# Output of a DFT surrogate (not first-principles results)

With ML-r2SCAN, we obtain for ZrMoC2 (R-3m) a speed of longitudinal sound waves of 8.48 km/s.
Calculations on Ca₂InY₃ (Cmmm) with ML-r2SCAN yield a speed of longitudinal sound waves of 4.13 km/s.